YSe/AlAs(110) metal-semiconductor junction by ML-r2SCAN with HSE06 band edges (remark: this method failed a lab check) => n-type SBH 1.04 eV
YB2/Ga2AsP(001) metal-semiconductor junction by ML-r2SCAN with HSE06 band edges (remark: this method failed a lab check) => n-type SBH 0.82 eV
Y2C/H-terminated diamond(111) metal-semiconductor junction by ML-r2SCAN with HSE06 band edges (remark: this method failed a lab check) => n-type SBH 3.54 eV
Zn/AlGaN2(000-1) metal-semiconductor junction by ML-r2SCAN with HSE06 band edges (remark: this method failed a lab check) => n-type SBH 2.19 eV
Ni/ZnO(0001) metal-semiconductor junction by ML-r2SCAN with HSE06 band edges (remark: this method failed a lab check) => n-type SBH 0.66 eV
Ti2N/AlAs(110) metal-semiconductor junction by ML-r2SCAN with HSE06 band edges (remark: this method failed a lab check) => n-type SBH 0.78 eV
ZrNi3/GaN(000-1) metal-semiconductor junction by ML-r2SCAN with HSE06 band edges (remark: this method failed a lab check) => n-type SBH 0.98 eV
Ta3Sn/Ge(100) metal-semiconductor junction by ML-r2SCAN with HSE06 band edges (remark: this method failed a lab check) => n-type SBH 0.57 eV
V2AlC/AlAs(001) metal-semiconductor junction by ML-r2SCAN with HSE06 band edges (remark: this method failed a lab check) => n-type SBH 0.74 eV
Ta3Au on β-Ga2O3(100) by ML-r2SCAN with HSE06 band edges (remark: this method failed a lab check) => n-type SBH 0.22 eV
PtZn on Si(001), with segregated C by ML-r2SCAN with HSE06 band edges (remark: this method failed a lab check) => n-type SBH 0.64 eV
Ta3B4 on F-terminated diamond(001) by ML-r2SCAN with HSE06 band edges (remark: this method failed a lab check) => n-type SBH 1.20 eV
GdB6/InAlAs2(001) metal-semiconductor junction by ML-r2SCAN with HSE06 band edges (remark: this method failed a lab check; 4f levels left out) => n-type SBH 0.31 eV
Y5Sn3/InGaP2(001) metal-semiconductor junction by ML-r2SCAN with HSE06 band edges (remark: this method failed a lab check) => n-type SBH 0.59 eV
RhO2 on ZnO(000-1) by ML-r2SCAN with HSE06 band edges (remark: this method failed a lab check) => n-type SBH 1.52 eV
TiSi2/ZnO(10-10) metal-semiconductor junction by ML-r2SCAN with HSE06 band edges (remark: this method failed a lab check) => n-type SBH -0.22 eV
Ti2N/AlGaN2(0001) metal-semiconductor junction by ML-r2SCAN with HSE06 band edges (remark: this method failed a lab check) => n-type SBH 1.16 eV
YGa2 on GaN(000-1) by ML-r2SCAN with HSE06 band edges (remark: this method failed a lab check) => n-type SBH 0.57 eV
Ta5B6/GaAs(110) metal-semiconductor junction by ML-r2SCAN with HSE06 band edges (remark: this method failed a lab check) => n-type SBH 0.49 eV
WIr/β-Ga2O3(-201) metal-semiconductor junction by ML-r2SCAN with HSE06 band edges (remark: this method failed a lab check) => n-type SBH 0.35 eV
VAu2 on H-terminated diamond(110) by ML-r2SCAN with HSE06 band edges (remark: this method failed a lab check) => n-type SBH 4.91 eV
NbCo2/6H-SiC(000-1) metal-semiconductor junction by ML-r2SCAN with HSE06 band edges (remark: this method failed a lab check) => n-type SBH 1.19 eV
NbSi2/β-Ga2O3(100) metal-semiconductor junction by ML-r2SCAN with HSE06 band edges (remark: this method failed a lab check) => n-type SBH 0.41 eV
PtAl2 on InGaAs2(001) by ML-r2SCAN with HSE06 band edges (remark: this method failed a lab check) => n-type SBH -0.02 eV
Ta3Sn on diamond(001) by ML-r2SCAN with HSE06 band edges (remark: this method failed a lab check) => n-type SBH 3.87 eV
CuGa2 on SiGe(110) by ML-r2SCAN with HSE06 band edges (remark: this method failed a lab check) => n-type SBH 0.85 eV
HfIr3 on AlGaAs2(001) by ML-r2SCAN with HSE06 band edges (remark: this method failed a lab check) => n-type SBH 0.83 eV
ScGa2/Ge(111) metal-semiconductor junction by ML-r2SCAN with HSE06 band edges (remark: this method failed a lab check) => n-type SBH 0.36 eV
Zn on AlGaN2(0001) by ML-r2SCAN with HSE06 band edges (remark: this method failed a lab check) => n-type SBH 1.70 eV
Tm/ZnO(10-10) metal-semiconductor junction by ML-r2SCAN with HSE06 band edges (remark: this method failed a lab check; 4f levels left out) => n-type SBH -0.14 eV
MnNi3 on AlP(110) by ML-r2SCAN with HSE06 band edges (remark: this method failed a lab check) => n-type SBH 0.68 eV
ScRh3/GaN(000-1) metal-semiconductor junction by ML-r2SCAN with HSE06 band edges (remark: this method failed a lab check) => n-type SBH 0.17 eV